# Machine-learning estimates (not calculations)

AgMo2Te4 [Pm] by ML-r2SCAN+rVV10 → rigidity modulus 21 GPa
Ga4Pt3PdY2 [P-4m2] by ML-r²SCAN → rigidity modulus 25 GPa